Properties predicted by machine learning for materials that may not exist (not first-principles results):

- Ca2Cr7Fe8As4SO48 (P21/c), neutral O vacancy, O-rich: ML-r²SCAN+rVV10 defect formation energy 0.85 eV